These calculated values have been blurred a little, so none is exact

{"compound": "monoclinic HfO2", "space_group": "No. 14", "system": "complex formed by a Mg substitutional on Hf and a La substitutional on Hf", "method": "approximate HSE06", "remark": "the host may rearrange around La_Hf–Mg_Hf(-1)", "transition level above valence band (-1/-3) [eV]": 2.17}